1. PtGe2 (space group Cmce), (110) surface: ML-r²SCAN work function Φ 4.66 eV